Approximate values from a learned model for known or invented materials (not calculations).

When the interchange of one Ga atom and one Zr atom in ZrGa$_{2}$Al in No. 164 (charge: 0) is calculated with ML-r2SCAN meta-GGA, the total energy change on exchanging the positions of two nearby atoms is 1.78 eV. We ran ML-r2SCAN meta-GGA on the interchange of one Ru atom and one Sc atom in Sc$_{3}$RuSb$_{4}$ in No. 71 (charge: 0) and found that its total energy change on exchanging the positions of two nearby atoms is 2.12 eV. We ran ML-r2SCAN meta-GGA on Ga and Sb on each other's sites in Ba20Ga5Sb7O44 in Pm (charge: 0) and found that its total energy change on exchanging the positions of two nearby atoms is 0.34 eV. We ran ML-r²SCAN+rVV10 on the interchange of one Nb atom and one Te atom in Nb$_{2}$Te$_{3}$ in No. 12 (charge: 0) and found that its total energy change on exchanging the positions of two nearby atoms is 4.70 eV. When the interchange of one Mn atom and one Si atom in LaMn$_{2}$SiN in No. 63 (charge: 0) is calculated with ML-r2SCAN meta-GGA, the total energy change on exchanging the positions of two nearby atoms is 2.34 eV. When the interchange of one Ga atom and one W atom in WFe$_{4}$Ga$_{3}$ in No. 123 (charge: 0) is calculated with ML-r2SCAN meta-GGA, the total energy change on exchanging the positions of two nearby atoms is 0.36 eV. When the interchange of one Ni atom and one Zr atom in ZrNi$_{5}$ in No. 191 (charge: 0) is calculated with ML-r2SCAN meta-GGA, the total energy change on exchanging the positions of two nearby atoms is 3.02 eV. We ran ML-r2SCAN meta-GGA on the interchange of one B atom and one Co atom in Co$_{16}$Al$_{15}$B in No. 12 (charge: 0) and found that its total energy change on exchanging the positions of two nearby atoms is 1.95 eV. When the interchange of one Ni atom and one Ga atom in Ni$_{3}$GaSi$_{5}$ in No. 156 (charge: 0) is calculated with ML-r2SCAN meta-GGA, the total energy change on exchanging the positions of two nearby atoms is 1.33 eV. When Au and Sr on each other's sites in Sr2AuP in Cmcm (charge: 0) is calculated with ML-r2SCAN meta-GGA, the total energy change on exchanging the positions of two nearby atoms is 2.88 eV. We ran ML-r2SCAN meta-GGA on the interchange of one Si atom and one Pd atom in ScPd$_{3}$Si$_{2}$ in No. 12 (charge: 0) and found that its total energy change on exchanging the positions of two nearby atoms is 1.56 eV. We ran ML-r2SCAN meta-GGA on the interchange of one H atom and one Ac atom in HAcMo$_{4}$O$_{14}$ in No. 79 (charge: 0) and found that its total energy change on exchanging the positions of two nearby atoms is 3.12 eV. When the interchange of one Ta atom and one Mn atom in MnTa$_{2}$ in No. 62 (charge: 0) is calculated with ML-r2SCAN meta-GGA, the total energy change on exchanging the positions of two nearby atoms is 0.93 eV. We ran ML-r2SCAN meta-GGA on the interchange of one Zn atom and one Ti atom in Ti$_{3}$ZnC in No. 221 (charge: 0) and found that its total energy change on exchanging the positions of two nearby atoms is 3.29 eV. We ran ML-r2SCAN meta-GGA on the interchange of one Zn atom and one Al atom in Zn$_{13}$Al$_{3}$ in No. 38 (charge: 0) and found that its total energy change on exchanging the positions of two nearby atoms is -0.08 eV. When the interchange of one Ag atom and one Cd atom in Sc$_{3}$AgCd$_{2}$ in No. 123 (charge: 0) is calculated with ML-r2SCAN meta-GGA, the total energy change on exchanging the positions of two nearby atoms is 0.04 eV. We ran ML-r²SCAN+rVV10 on the interchange of one Ti atom and one S atom in La$_{2}$CoTiS$_{5}$ in No. 14 (charge: 0) and found that its total energy change on exchanging the positions of two nearby atoms is 6.02 eV. We ran ML-r2SCAN meta-GGA on the interchange of one In atom and one Ta atom in InTaO$_{2}$ in No. 25 (charge: 0) and found that its total energy change on exchanging the positions of two nearby atoms is 4.52 eV. When the interchange of one Ge atom and one N atom in Zr$_{3}$GeN$_{2}$ in No. 71 (charge: 0) is calculated with ML-r2SCAN meta-GGA, the total energy change on exchanging the positions of two nearby atoms is 3.91 eV. When the interchange of one Dy atom and one Y atom in Y$_{3}$DySc$_{4}$ in No. 31 (charge: 0) is calculated with ML-r2SCAN meta-GGA, the total energy change on exchanging the positions of two nearby atoms is -0.04 eV. We ran ML-r2SCAN meta-GGA on the interchange of one Ca atom and one Pt atom in Ca$_{6}$PtO$_{8}$ in No. 225 (charge: 0) and found that its total energy change on exchanging the positions of two nearby atoms is 3.12 eV. When the interchange of one Al atom and one Fe atom in Fe$_{3}$Al$_{13}$ in No. 161 (charge: 0) is calculated with ML-r2SCAN meta-GGA, the total energy change on exchanging the positions of two nearby atoms is 1.15 eV. When As and Cu on each other's sites in CuGeSi3As3 in Pmn21 (charge: 0) is calculated with ML-r²SCAN+rVV10, the total energy change on exchanging the positions of two nearby atoms is 2.03 eV. When the interchange of one B atom and one Re atom in ReB$_{4}$ in No. 194 (charge: 0) is calculated with ML-r2SCAN meta-GGA, the total energy change on exchanging the positions of two nearby atoms is 7.20 eV. When the interchange of one Sr atom and one Pt atom in Sr$_{3}$Pt$_{2}$Al$_{9}$ in No. 1 (charge: 0) is calculated with ML-r2SCAN meta-GGA, the total energy change on exchanging the positions of two nearby atoms is 3.12 eV. We ran ML-r2SCAN meta-GGA on C and Si on each other's sites in Si2CO6 in P42/mnm (charge: 0) and found that its total energy change on exchanging the positions of two nearby atoms is 6.09 eV. We ran ML-r²SCAN+rVV10 on the interchange of one Na atom and one In atom in NaIn$_{3}$S$_{5}$ in No. 55 (charge: 0) and found that its total energy change on exchanging the positions of two nearby atoms is 1.04 eV. When the interchange of one Pb atom and one Pt atom in PtPbS$_{2}$ in No. 122 (charge: 0) is calculated with ML-r2SCAN meta-GGA, the total energy change on exchanging the positions of two nearby atoms is 1.77 eV. We ran ML-r2SCAN meta-GGA on S and Zr on each other's sites in ZrSnS2 in R-3m (charge: 0) and found that its total energy change on exchanging the positions of two nearby atoms is 5.29 eV. We ran ML-r2SCAN meta-GGA on the interchange of one Al atom and one Ga atom in V$_{3}$Al$_{3}$Ga$_{8}$ in No. 71 (charge: 0) and found that its total energy change on exchanging the positions of two nearby atoms is 0.02 eV. We ran ML-r²SCAN+rVV10 on the interchange of one As atom and one S atom in As$_{2}$S$_{3}$ in No. 14 (charge: 0) and found that its total energy change on exchanging the positions of two nearby atoms is 1.84 eV. When O and Mo on each other's sites in MoO2 in P42/mnm (charge: 0) is calculated with ML-r²SCAN+U, the total energy change on exchanging the positions of two nearby atoms is 11.13 eV.